compound & symmetry & method & worst-axis resistivity scaling figure of merit ρ0 × λ [×10⁻¹⁶ Ω m²] \\
\hline
Sr2Mg2Sn3 & Cmcm & ML-r2SCAN & 122 \\
La3YRh8 & R3m & ML-r2SCAN & 20 \\
La2Pd3Mg4Si & P-4m2 & ML-r2SCAN & 39 \\
B2Ir & I4/mmm & ML-r2SCAN & 14 \\
V14MoRh & P4/mmm & ML-r2SCAN & 7 \\
Ca2PdAl6 & P-3m1 & ML-r2SCAN & 17 \\
Ca12Zn5Al & Immm & ML-r2SCAN & 41 \\
Y3MnGa2 & Pmn21 & ML-r2SCAN & 79 \\
LaTaIr2Zn & I-4m2 & ML-r2SCAN & 19 \\
SnIr2O7 & P42/mmc & ML-r2SCAN+rVV10 & 62 \\
BaMgAlNiAu3 & R3m & ML-r2SCAN & 30 \\
Cu2Ga6Al & C2/m & ML-r2SCAN & 13 \\
Ti2NiPdAu2Al2 & P-4m2 & ML-r2SCAN & 14 \\
ScRhIn & P-62m & ML-r2SCAN & 21 \\
Mg5Ni2V & I4/mcm & ML-r2SCAN & 33 \\
CaRuGa & P6/mmm & ML-r2SCAN & 24 \\
Sn2PdAgAu4 & P4/mmm & ML-r2SCAN & 12 \\
Ba2PdIn2 & C2/m & ML-r2SCAN & 62 \\
Co5Ni2Pt & Pmmn & ML-r2SCAN & 11 \\
GaRh3B2 & P4/nbm & ML-r2SCAN & 21 \\
TaRh2Pt & P4/mmm & ML-r2SCAN & 12 \\
Zr12Ti3Mn2Al5Fe18 & Pmmm & ML-r2SCAN & 53 \\
TaAs2S6 & C2/m & ML-r2SCAN+rVV10 & 192 \\
Cr2Ir3Ca3 & Pmmm & ML-r2SCAN & 56 \\